Approximate values from a learned model for real and hypothetical materials

[ML-r2SCAN] lutetium hafnium selenide Lu8Hf3Se18 [Cm, no. 8]: electronic part of the relative permittivity (ε_el) = 7.09
[ML-HSE06] PS4 [Cc, no. 9]: electronic part of the relative permittivity (ε_el) = 4.36
[ML-HSE06] plutonium oxide PuO2 [Pmc21, no. 26]: electronic part of the relative permittivity (ε_el) = 5.46
[ML-HSE06] C9H15N9OZn [Cc]: electronic part of the relative permittivity (ε_el) = 2.50
[ML-r2SCAN] B2O6S [C2/m, no. 12]: ion-clamped dielectric constant (r²SCAN) = 2.48
[ML-r2SCAN] ZnBi2S4 [Fd-3m]: ion-clamped dielectric constant (r²SCAN) = 9.3
[ML-HSE06] FLuO3Zr [R-3m, no. 166]: electronic part of the relative permittivity (ε_el) = 3.86
[ML-r2SCAN] MgSn2O5 [C2/c]: ion-clamped dielectric constant (r²SCAN) = 3.77